Please note that all values here are machine-learned estimates of the indicated method's results, not actual calculations or measurements. Some random noise has been added.

If you need the association energy for neutral pair from neutral constituents (energy cost of separating the pair) for vanadium on Ga's site next to interstitial Ti in wurtzite GaN (P63mc), ML-predicted hybrid DFT (HSE06) gives 1.2 eV.
[ML-predicted hybrid DFT (HSE06)] The binding energy of the complex for neutral pair from neutral constituents (isolated defects minus complex) for P<sub>O</sub>-V<sub>Cu</sub> in cubic Cu<sub>2</sub>O (Pn-3m) is 0.25 eV.
For indium on a host lattice site at the junction of W and SiGe (100) (remark: an idealized interface), the ML-predicted DFT (r2SCAN) segregation energy (minimum dopant energy over interface sites minus its energy within the semiconductor) is about -0.49 eV.
Entry for an interstitial ruthenium atom bound to the vacancy-centred Zn2V cluster in diamond cubic silicon (Fd$\bar{3}$m): ML-predicted hybrid DFT (HSE06) sequential binding energy (energy with which the preformed neutral cluster holds one further neutral interstitial) = 2.7 eV.
ML-predicted DFT (r2SCAN) energy of segregation (dopant at the optimal interface site minus dopant in the semiconductor) for the La5Si3/Ge (100) heterointerface hosting lithium at an interstitial site (remark: an idealized interface): about -1.00 eV.
If you need the Eb (neutral defects, > 0 is attractive) for interstitial Fe next to interstitial Mn in diamond cubic Si (Fd-3m), ML-predicted hybrid DFT (HSE06) gives 1.5 eV.
For the tantalum–ruthenium complex (Ta_i–Ru_i) in zincblende CdTe (F-43m), the ML-predicted hybrid DFT (HSE06) pair binding energy (neutral defects, isolated defects minus complex) is 3.3 eV.
With the ML-predicted hybrid DFT (HSE06) functional, the defect-defect binding energy for the nearest-neighbour configuration of one silver atom adsorbed on the sheet and the zinc adatom in 1L MoSe2 (remark: all defects neutral) works out to 2.1 eV.
Result for the (Se_S–Cu_i) defect complex in cubic ZnS, ML-predicted hybrid DFT (HSE06) level, Eb for neutral pair from neutral constituents (energy released on pairing): 0.42 eV.
What does ML-predicted hybrid DFT (HSE06) give for the binding energy (neutral defects, positive means attraction) of a complex of chlorine on the oxygen site and silicon on the oxygen site (Cl_O–Si_O) in rutile tin dioxide (P42/mnm, no. 136)? -0.1 eV.
According to ML-predicted DFT (r2SCAN), the relaxed work of separation (cost per unit area of detaching the film, with the impurity on the more favourable face) for Pd (111) deposited over an amount of carbon equivalent to 0.87 ML on baddeleyite-type HfO2 (111) (remark: not checked against measurements) equals about 0.24 J/m^2.
Density functional theory with ML-predicted r2SCAN+rVV10 puts the work of separation (relaxed, with the impurity staying on whichever surface gives the lower energy) for the Cu (111)/YTaO4 (010) stack with 13.0 atoms/nm² of sulfur between the layers (remark: this method failed a lab check: a work of adhesion's change between two substrates) at 0.34 J/m^2.
ML-predicted DFT (r2SCAN) puts the dopant segregation energy (positive if the dopant prefers the semiconductor interior to every interface site) for beryllium occupying one Si site at the interface between amorphous Y2O3 and Si (100) (remark: an idealized interface; a learned potential made the glass) at -0.6 eV.
The ML-predicted hybrid DFT (HSE06) data give the Eb (neutral pair from neutral constituents, positive means attraction) for the hydrogen interstitial complexed with the chromium interstitial in quartz-type GeO₂ as about 0.9 eV.
Question: For nitrogen at an interstitial site at the interface that Si (100) forms with amorphous HfTiO4 (remark: an idealized interface; a learned potential made the glass), what is the energy of segregation (dopant at the optimal interface site minus dopant in the semiconductor) in ML-predicted DFT (r2SCAN)? Answer: -1.2 eV.
Question: For the indium-on-Si substitution located at the Si (110)/ScAl3 (Cu3Au type) boundary (remark: an idealized interface), what is the best-site segregation energy (interface minus semiconductor interior) in ML-predicted DFT (r2SCAN)? Answer: -1.45 eV.
For the Pd (001)/YTaO4 (010) junction incorporating chlorine at an areal density of 14.0 nm^-2 (remark: not checked against measurements), we find the ML-predicted DFT (r2SCAN) relaxed work of separation (cost per unit area of detaching the film, with the impurity on the more favourable face) to be 0.0 J/m^2.
